Rough figures, taken from calculations and perturbed at random.

This section concerns Hf-vacancy-assisted migration of Hf-site Y in Hf1 O2 (#14, monoclinic, net charge -5) (remark: The guest and the vacancy have formal charges of one sign, so they may repel, and be kept together only by the definition), whose maximum saddle-point energy of jumps in which the solute moves in approximate HSE is about 2.21 eV.
For the trap level E_t − E_v (4+/2+) for the complex formed by a substitutional C impurity at the N site and a substitutional Ca impurity at the Ga site in Ga1 N1 (remark: C_N–Ca_Ga(+4) may not be converged), the approximate r²SCAN value is about 0.07 eV.
Estimated Schottky barrier height for holes for Si(001) with an Y3Si5 overlayer, with S segregation (remark: this method failed its lab check) (approximate r2SCAN with HSE06 band edges): about 0.67 eV.
[approximate r²SCAN] The migration barrier E_m in the [0 0 1] direction for Ar migration by the interstitial mechanism in SiO2 (P3221, α-quartz, charge 0) is 0.3 eV.
For interfacial As-site Te in the Al0.25Ga0.75As/GaAs(001) heterostructure (1.56×10¹⁴ per cm²), approximate r²SCAN gives the energy of segregation to the interface from within GaAs as -0.04 eV.
For the complex formed by a substitutional Lu impurity at the Hf site and a substitutional Sr impurity at the Hf site in monoclinic HfO2 (#14) (remark: the host may rearrange around Lu_Hf–Sr_Hf(+2); the host may rearrange around Lu_Hf–Sr_Hf(0)), the trap level E_t − E_v (2+/0) at the approximate HSE level of theory is 0.61 eV.
Approximate r²SCAN | W-vacancy-assisted migration of W-site Ta in W | activation energy for diffusion (E_a) | about 5.5 eV
Entry for a Pd(100) contact to 1L PtTe2: approximate r2SCAN+rVV10 rigid work of separation = about 2.49 J m-2.
Turning to the complex formed by a substitutional C impurity at the O site and a substitutional Y impurity at the Hf site in monoclinic HfO2 (remark: C_O–Y_Hf(+5) has rearranged away from the named sites; C_O–Y_Hf(+5) may not be converged), the approximate r²SCAN metastable trap level E_t − E_v (5+/4+) amounts to about 2.2 eV.
